ML-r²SCAN+rVV10 predicts that amorphous Bi$_{0.79}$Si$_{0.21}$O$_{1.207}$N$_{0.265}$ (remark: a learned potential made the glass) has an energy of formation of -1.52 eV atom⁻¹.

ML-r²SCAN+rVV10 gives amorphous 48.9SnO$_{2}$·37.5GeO$_{2}$·13.6In$_{2}$O$_{3}$ (remark: a learned potential made the glass) an energy of formation of -1.73 eV atom⁻¹.